Q: What does ML-r2SCAN+rVV10 give for Bi-Ge-As glass (38 at.% Ge and 13 at.% As, balance Bi) (remark: a learned potential made the glass)?
A: The density is 6.88 g/cm³.

Q: What does ML-r2SCAN give for amorphous Ir72Mg24Y4 oxide (remark: a learned potential made the glass)?
A: The static dielectric constant is 14.0.

Task: estimate the ML model of a dielectric-dependent hybrid with spin–orbit coupling result for YScO₃/BaTiO₃, (001) orientation, at the in-plane lattice constant of PbSnO₃ (remark: this method failed a lab check).
Answer: hole barrier from the first layer into the second -0.31 eV

Task: estimate the ML-DD-RSH-CAM result for Li(Cd) in K2NiF4-type CdCl₄Rb₂ (remark: further charges may be stable).
Answer: transition level above valence band (0/-1) 2.40 eV

Q: What does ML-r2SCAN give for Zn6In2CuAg3Se11 (space group P2/c)?
A: The electronic permittivity by r2SCAN is 8.1.

Task: estimate the ML-r2SCAN+rVV10 result for Br₂₀C₄GeNa₂Pr₁₀ (space group #2).
Answer: formation energy -1.80 eV per atom

Task: estimate the ML-r2SCAN with HSE06's shift result for amorphous Hf45La28Zr27 oxynitride with 41% N (remark: a learned potential made the glass; this method failed a lab check).
Answer: estimated Tauc gap 3.27 eV

Q: What does ML-r2SCAN+rVV10 with HSE06 band edges give for the I4/mmm In(110)/P3̄m1 SrMg₂As₂(0001) interface (remark: this method failed a lab check)?
A: The electron barrier is 0.97 eV.

Task: estimate the ML-r2SCAN+rVV10 result for R-3m Sr3V2O8(01-12) on P-62m CaAgP(10-10) (remark: this method failed a lab check).
Answer: work of separation 1.14 J/m²

Q: What does ML-r2SCAN+rVV10 give for Mg(IO3)2·2H2O (space group P21/c) (at 300 K)?
A: The isotopically pure lattice thermal conductivity is 2.36 W/(m K).

Q: What does ML-HSE06 give for BGd₂O₆Y (space group #88)?
A: The electronic permittivity is 3.78.

Q: What does ML-r2SCAN+rVV10 give for V(Se) (q = 0) in IrNi₃Se₄Th₈ (space group #111) (Se-rich conditions)?
A: The formation energy is 4.51 eV.

Task: estimate the ML-r2SCAN+rVV10 result for Cs₄NpS₁₂V₃ (space group #1).
Answer: hole mass 5.7 m_e

Task: estimate the ML-r2SCAN result for Be₂HgSe₃ (space group #44).
Answer: bulk modulus 68 GPa

Q: What does ML-r2SCAN+rVV10 give for a bilayer of AgSnAs₂Se₆ (remark: this method failed a lab check)?
A: The work of separation is 0.309 J/m².

Q: What does ML-r2SCAN+rVV10 give for Ni(111) in contact with diamond-type C(111) (remark: this method failed a lab check)?
A: The work of separation is 2.26 J/m².